# Predictions of a model fitted to DFT

Compound	Symmetry	System	Method	Remark	Result
Ga<sub>0.875</sub>Al<sub>0.125</sub>P/ZnSe interface, (001) orientation, at the in-plane lattice constant of InP	-	-	ML-HSE06 + spin-orbit coupling	this method failed a lab check	conduction band step from Al<sub>0.125</sub>Ga<sub>0.875</sub>P to ZnSe 0.2 eV
K<sub>2</sub>BaMgI<sub>6</sub> (130) surface	Cmc2<sub>1</sub>	-	ML-r²SCAN	-	ionization potential (IP) 6.0 eV
AlN/In<sub>0.25</sub>Al<sub>0.4375</sub>Ga<sub>0.3125</sub>N interface, (0001) orientation, at the in-plane lattice constant of GaN	-	-	ML-HSE06 + spin-orbit coupling	this method failed a lab check	valence band step from In<sub>0.25</sub>Al<sub>0.4375</sub>Ga<sub>0.3125</sub>N to AlN -0.5 eV
NaGaCr<sub>2</sub>O<sub>8</sub>	C2/m	-	ML-r2SCAN and HSE06	-	ε(0) 8
Ra<sub>2</sub>In<sub>6</sub>RhAuN<sub>3</sub> (101) surface	P-42<sub>1</sub>m	-	ML-r²SCAN	-	workfunction 3.2 eV
body-centered tetragonal In(101) contact to trigonal GaPO<sub>4</sub>(0001)	-	-	ML-r2SCAN+rVV10 with HSE06 band edges	this method failed a lab check	Φ<sub>Bn</sub> 2.5 eV
Hf<sub>3</sub>Ru<sub>4</sub>Ga	Pmmm	-	ML-r²SCAN	-	free-carrier plasma frequency 4.2 eV
TiCoSb	F-43m	Si<sub>Sb</sub>	ML-r2SCAN with HSE06 band edges	further charges may be stable	acceptor level (0/−) above E<sub>v</sub> 0.1 eV